Estimated by a model fitted to DFT

Y2O3 [Ia-3], Pt migration by the interstitial mechanism, bixbyite, charge +1
functional: ML-estimated r2SCAN
migration barrier: 1.12 eV

TiO2 [I41/amd], Zr migration by the interstitial mechanism, anatase, charge +2
functional: ML-r2SCAN
migration barrier: 1.26 eV